Surrogate-model predictions

| compound | functional | remark | work of separation [J/m²] |
|---|---|---|---|
| Mo2N(100) (anti-anatase structure) with a Cd(0001) overlayer | ML-estimated r2SCAN+rVV10 | this method has passed no lab check, and failed one on pairs that react | 1.84 |
| Fd-3m NdPt2(111) on Pm-3m SrHg(100) | ML-estimated r2SCAN+rVV10 | - | 2.23 |
| Fm-3m GeTe(100) on P4/nmm LaSF(101) | ML-estimated r2SCAN+rVV10 | - | 0.95 |
| I4/mcm Ta5Si3(110) on Fm-3m K2SiF6(110) | ML-estimated r2SCAN+rVV10 | this method failed a lab check: work of separation | 0.44 |
| Fm-3m Au(111) on F-43m AlSb(100) | ML-estimated r2SCAN+rVV10 | this method failed a lab check: work of separation | 1.71 |
| P63/mmc NiSb(10-10) on P63/mcm Ti5Si3(10-10) | ML-estimated r2SCAN+rVV10 | - | 2.83 |
| P2/c ScNbO4(010) on C2/m HgCdO2(11-1) | ML-estimated r2SCAN+rVV10 | - | 1.12 |
| P6322 Ni3N(0001) on P63/mmc Hf(0001) | ML-estimated r2SCAN+rVV10 | - | 5.65 |
| orthorhombic YGe(111)/tetragonal RuO2(101) | ML-estimated r2SCAN+rVV10 | - | 3.03 |
| rhombohedral PdCoO2(01-12)/orthorhombic BaCO3(001) | ML-estimated r2SCAN+rVV10 | this method failed a lab check: work of separation | 0.38 |
| Fd-3m Pd13Te3(100) on P4/nmm LaSF(001) | ML-estimated r2SCAN+rVV10 | this method failed a lab check: work of separation | 1.55 |
| cubic Co2MnSi(110)/tetragonal TiAl3(112) | ML-estimated r2SCAN+rVV10 | - | 3.8 |
| cubic HoHg(110)/hexagonal V2GaC(10-10) | ML-estimated r2SCAN+rVV10 | - | 2.05 |
| cubic Co2FeAl(111)/orthorhombic LaInO3(001) | ML-estimated r2SCAN+rVV10 | this method failed a lab check: work of separation | 2.21 |
| cubic HfN(100)/orthorhombic RuSb2(101) | ML-estimated r2SCAN+rVV10 | this method failed a lab check: work of separation | 2.05 |
| cubic NdMg2(110)/tetragonal AgAlTe2(110) | ML-estimated r2SCAN+rVV10 | this method failed a lab check: work of separation | 1.56 |